Surrogate-model predictions

monoclinic hafnia, manganese-for-hafnium substitution complexed with a titanium-for-hafnium substitution by ML-HSE06 hybrid DFT => binding energy (Mn_Hf⁻ + Ti_Hf⁰ -> (Mn_Hf-Ti_Hf)⁻, > 0 is attractive) 0.21 eV
4H-silicon carbide (space group No. 186), germanium-for-silicon substitution complexed with a manganese interstitial defect by ML-predicted HSE06 hybrid DFT (remark: shallow levels aren't counted) => E(2+/+) - E_VBM 1.07 eV